Ru₂Ba₂O₅ (space group P2₁/c) by ML-r²SCAN => largest frequency gap in the phonon band structure 23 cm⁻¹
cubic Dy₂O₃(110)/cubic BaSnO₃(110) by ML-r2SCAN+rVV10 with HSE06 band edges (remark: 4f levels left out) => CBM of Dy₂O₃ relative to BaSnO₃ 3.52 eV
MnTa₂ScZr₆NaO₂₁ (space group P1̄) by ML-HSE06, on the structure from r2SCAN, of the electrons alone, at long wavelengths => birefringence Δn 0.131
AlBe₂CuTe₄ (space group I4̄2m) by ML-HSE06 => predicted lowest direct bandgap 2.42 eV
MgGaNi₄Ti₂ (space group P3̄m1) by ML-r²SCAN => C_abs/V of a small sphere in water (400–700 nm) 11.3 μm²/μm³
Ag₄Pt₅Ni (space group P4/mmm) by ML-r²SCAN => CIE L* 83.7
Co₂BaAs₂O₈ (space group R3̄) by ML-r2SCAN+U => m* of holes parallel to the (001) plane 6.1 m0
Pt₃CrY₂Ge₄ (space group P4̄m2) by ML-r²SCAN => root-mean-square Fermi velocity 5.08 ×10⁵ m/s